ScPdCo2Si2 (P-3m1) was studied in ML-r2SCAN meta-GGA, where its elastic modulus c12 equals 126 GPa.
Within ML-HSE06 hybrid DFT, K2LuSc5Te10 (potassium lutetium scandium telluride) (No. 12) is found to have a net magnetization of 0.000 μ_B/atom.
Within ML-r2SCAN+rVV10, Eu8Sn5As (europium tin arsenide) (No. 82) is found to have a Θ_D of 183 K.
Within ML-r2SCAN+U shifted to the HSE06 gap, Ba2AgCo3F12 (barium silver cobalt fluoride) (No. 12) is found to have a direct absorption edge (α = 10 μm⁻¹) of 3.58 eV.
Nb3NC (No. 74) was studied in ML-r2SCAN meta-GGA, where its imaginary part of the dielectric constant at a wavelength of 633 nm equals 22.1.
Within ML-r2SCAN and r2SCAN+rVV10, ordered CdIn0.5Ga0.5SbS (No. 1) is found to have a maximum polar-mode LO frequency ω_LO of 324 cm-1.
the Y-Sr-Sn compound YSr2Sn (No. 123) was studied in ML-r2SCAN meta-GGA, where its real permittivity ε′ at 633 nm equals 2.3.
Within ML-r2SCAN meta-GGA, the Zn-Pt-Ga compound Zn3Pt3Ga2 (No. 63) is found to have an interband imaginary permittivity ε″ at 0.5 eV of 92.